Approximate values: calculated results with some random noise added.

For nitrogen on the oxygen site paired with an aluminum vacancy in rhombohedral LaAlO<sub>3</sub> (R-3c), approximate hybrid DFT (HSE06) gives the metastable transition level below conduction band (-2/-3) as 2.7 eV.
Using approximate DFT (r2SCAN), we find that the migration barrier (in all three dimensions) for F<sub>i</sub> migration in tetragonal SrTiO<sub>3</sub> (charge state +1) (remark: r2SCAN's barrier changed by +0.56 eV from the smaller supercell to the larger, so it may not be converged in the cell's size; At the highest saddle the closed shell isn't the lowest electronic state) is about 2.18 eV.
Approximate r²SCAN+rVV10 with HSE06 band edges conduction offset (film less substrate) for R-3m NaYS2(10-14) on Fm-3m PbF2(110): -0.5 eV.
For P in place of Ge or Si at the interface of Ge on Si(001) (1.69×10¹⁴ per cm²), approximate DFT (r2SCAN) gives the segregation energy (from the interior of Si) as about 0.02 eV.
Approximate HSE06 + SOC predicts the electron barrier from the first layer into the second for In0.0625Al0.9375N/Al0.875Ga0.125N on AlN(0001) to be -0.03 eV.
The entry for the Mo(Te) alloy at 500 K records the approximate DFT (r2SCAN) segregation energy at the deepest site as about -1.91 eV.
For P for Si in plane 5 (site 1, with 4 Si as neighbours) at a contact of amorphous Ti0.50Si0.50 on Si, sample 17, the approximate HSE06 + SOC segregation energy from the bulk is -0.7 eV.
With approximate DFT (r2SCAN), the energy relative to the main interface site (in place of Si, in the interior of Si0.5Ge0.5) for In in place of Ge or Si at the interface of Si0.5Ge0.5 on Si(001) (1.69×10¹⁴ per cm²) (remark: the alloy is an ordered stand-in) is -0.1 eV.
The short answer is that the approximate hybrid DFT (HSE06) binding energy (positive if they attract) (between neutral defects) for substitutional gallium paired with substitutional sulfur in c-Si is 1.9 eV.
The approximate r²SCAN+rVV10 with HSE06 band edges value of the electron barrier for monolayer GaSe on ZrSiTe (remark: this method failed a lab check: a barrier's change between two contacts, against spectra) is 1.39 eV.
The predicted hole barrier for a Gd/F-terminated diamond(111) stack (remark: this method failed its lab check; 4f levels left out), using approximate r²SCAN with HSE06 band edges, is about 3.5 eV.
Approximate r²SCAN+rVV10 with HSE06 band edges | CdCl2 on PbI2 | electron barrier from the lower sheet into the upper | 0.48 eV
Q: What is the approximate DFT (r2SCAN) transition level above valence band (-3/-5) for F on O's site next to a vacancy of Hf in HfO2 (Pca21) (remark: F_O–v_Hf(-5) may not be converged; F_O–v_Hf can rearrange into a lower defect)? A: 5.06 eV.
